C2/m Ni3Sn4(001) on Immm CsO(011) / ML-r2SCAN+rVV10 (remark: this method failed a lab check) / work of separation: 0.4 J/m²
SrMg (110) [Pm-3m] on NbSe3 (001) [P21/m] / ML-r2SCAN+rVV10 (remark: this method failed a lab check) / work of separation: 2.0 J/m²
W2C (101) [Pbcn] on GaSb (110) [F-43m] / ML-r2SCAN+rVV10 (remark: this method failed a lab check) / work of separation: 2.5 J/m²
CoSi (110) [P213] on Ba2OTe (001) [P4/nmm] / ML-r2SCAN+rVV10 (remark: this method failed a lab check) / work of separation: 0.7 J/m²
F-43m ZnTe(110) on F-43m InP(111)A, fit 2 / ML-r2SCAN+rVV10 (remark: this method failed a lab check) / work of separation: 0.8 J/m²
RuO2 (100) [P42/mnm] on ScAl3 (100) [Pm-3m], fit 2 / ML-r2SCAN+rVV10 (remark: this method failed a lab check) / work of separation: 4.8 J/m²
F-43m CdS(100) on Fm-3m SrS(100) / ML-r2SCAN+rVV10 (remark: this method failed a lab check) / work of separation: 0.8 J/m²
Sn2S3 (001) [Pnma] on InN (11-20) [P63mc] / ML-r2SCAN+rVV10 (remark: this method failed a lab check) / work of separation: 0.8 J/m²